Estimates, from a fitted model

# ML-estimated mean atomic volume [Å³]; ML-estimated highest optical phonon frequency [cm⁻¹]; ML-estimated formation enthalpy [eV/atom]; ML-estimated Debye temperature [kelvin]; ML-estimated thermal conductivity [W/(m K)]
P2$_1$/c MnLi$_4$Sb$_2$S$_6$ | 20 395 -0.98 274 1.04
thallium(III) sulfide (Tl$_2$S$_3$) | 26 386 -0.24 142 0.74
Mg8Ga5IN10 | 13.2 750 -0.89 538 6.1
La$_6$In$_{23}$Si | 26 181 -0.47 191 24.8
Cs$_2$NaTaSe$_4$ | 36 306 -1.28 116 0.56
Cd$_2$Mg$_2$Sb$_3$ | 27 215 -0.28 192 1.20
AsC$_2$CuH$_5$IS | 15.5 2851 -0.06 196 1.51
Rb$_{1.4}$Na$_{0.6}$PtC$_4$N$_4$ | 20 2353 -0.15 185 1.69
ErCTe$_2$O$_6$Cl | 16.2 1355 -1.82 248 1.33
R3c Cs$_2$NaBiW$_3$O$_{12}$ | 16.1 964 -2.17 240 0.88
NaH$_5$Ga$_5$ | 14.9 1686 -0.09 285 2.25
AgTe2S2Cl6O6 | 21 1093 -0.89 167 0.82
YCa2C2O6F3 | 11.9 1495 -3.03 447 1.90
Al$_2$Ir$_5$Pr | 15.9 350 -0.68 269 12.2
KFeC$_4$O$_4$ | 17.1 1995 -0.96 311 3.59
Sc$_2$Te$_4$O$_{11}$ | 14.7 833 -1.95 299 1.66
Cmcm RbZnBiSe3 | 30 226 -0.79 158 0.54
Eu$_5$Mg$_{18}$In$_{13}$ | 25 232 -0.32 229 15.9
Mn$_2$InPt$_2$ | 16.4 229 -0.53 234 22.3
SrAsH5O6 | 10.6 2751 -1.57 360 1.24
SrMgP | 25 316 -0.94 339 5.5
Ba3AlSb3 | 38 260 -1.05 182 0.84
Sr$_8$Er$_3$Ta$_2$As$_3$O$_{25}$ | 14.2 867 -3.12 416 1.56
Cs$_2$Ag$_2$Sb$_2$H$_6$O$_3$F$_{10}$ | 14.9 1883 -1.77 173 0.449